# Learned estimates of DFT results for real and hypothetical materials (not calculations)

Tb2Ir2Ga [Immm] by ML-DFT-r2SCAN -> G-modulus 41.2 GPa
NiNb₆Ta₅ [Immm, #71] by ML-DFT-r2SCAN -> G-modulus 50 GPa